The following values are all machine-learning estimates of the named functional's results, rather than calculations or measurements. Some random noise has been added.

For reference, the ML-estimated r²SCAN+rVV10 work of separation (relaxed separated slabs minus the joined interface, per unit area, with the impurity on its preferred side) for a film of bismuth(0001) on nickel disilicide (110) (fluorite structure) with Zr at a coverage of 1.29 ML at the interface (remark: this method has passed no lab check, and failed one on pairs that react) is 2.0 J/m2.
The ML-estimated DFT-HSE06 prediction for the binding energy (positive if they attract) (between neutral defects) of a copper interstitial paired with a vanadium interstitial in 4H-SiC is 0.9 eV.
Using ML-estimated DFT-r2SCAN, we find that the bulk-to-interface transfer energy (dopant energy at the best interface site minus that in the semiconductor) for one In atom in place of a host Si atom at the junction of Sc₀.₈Y₀.₂O₁.₅ and silicon(100) (remark: an idealized interface; a learned potential made the glass) is about -0.05 eV.
Question: For the ($\mathrm{Li_{Si}}$ + $\mathrm{Li_{i}}$) complex in zinc-blende SiGe (F$\bar{4}$3m, ordered alloy phase), what is the binding energy (positive means attraction) for neutral defects in ML-estimated DFT-HSE06? Answer: 1.78 eV.
Evaluating the interface segregation energy for an extra vanadium atom between lattice sites at the interface of palladium monosilicide (MnP type) on SiGe(110) (remark: an idealized interface) with ML-estimated DFT-r2SCAN gives -1.8 eV.
For a tungsten dopant on a silicon site neighboring a cadmium dopant on a germanium site (WSi–CdGe) in zinc blende SiGe (an ordered alloy), the ML-estimated DFT-HSE06 pair binding energy for neutral pair from neutral constituents (positive if bound) is about 0.0 eV.
Note on H on Sb's site next to W on Ga's site in zinc-blende GaSb (F-43m): binding energy (neutral defects, isolated defects minus complex) with ML-estimated DFT-HSE06 is 2.01 eV.
For reference, the ML-estimated DFT-HSE06 interstitial binding energy (relative to the existing neutral cluster and a distant neutral interstitial, positive if bound) for an interstitial H atom held at the vacancy-dopant cluster TeV in Si-I is 2.43 eV.
The short answer is that the ML-estimated r²SCAN+rVV10 relaxed interfacial work of separation for the interface between palladium(111) and silica(101) (α-cristobalite structure) containing a sheet density of 2.4e14 N atoms per cm² (remark: this method failed a lab check: a work of adhesion's change between two substrates) is 0.47 J/m2.
Our ML-estimated DFT-HSE06 estimate of the association energy (neutral pair from neutral constituents, positive = bound) for a Mn atom occupying a Ge lattice site adjacent to a vanadium atom occupying a Ge lattice site in zincblende SiGe (F-43m, #216, ordered alloy phase) is 1.3 eV.
We report the ML-estimated DFT-r2SCAN work of separation (relaxed, with the impurity staying on whichever surface gives the lower energy) for the palladium(001)/ruthenium dioxide (110) (rutile structure) stack with F at a dose of 9.2e14 cm^-2 between the layers (remark: not checked against measurements) as 1.27 J/m2.
We report the ML-estimated DFT-HSE06 complex binding energy for neutral pair from neutral constituents (positive = bound) for a hydrogen-for-oxygen substitution paired with vanadium at an interstitial site in rutile GeO₂ (#136) as about 2.52 eV.
The pair binding energy (neutral pair from neutral constituents, isolated defects minus complex) that ML-estimated DFT-HSE06 assigns to the Fe_i–V_Si center in sinoite (disilicon dinitride oxide) is 10.3 eV.
Note that the ML-estimated DFT-HSE06 binding energy (positive if they attract) (between neutral defects) for the $\mathrm{Ni_{Al}}$–$\mathrm{Ag_{i}}$ center in rhombohedral perovskite lanthanum aluminium oxide is about 1.1 eV.
In the ML-estimated DFT-HSE06 description of Sn on Zn's site next to interstitial N in zinc-blende ZnSe (F-43m), the binding energy of the complex for neutral defects (energy released on pairing) is about 2.85 eV.
The ML-estimated DFT-HSE06 value of the binding energy (positive if they attract) (between neutral defects) for the Fe–Nb complex (Fe_{Zn}–Nb_{Zn}) in cubic zinc telluride is about 1.20 eV.
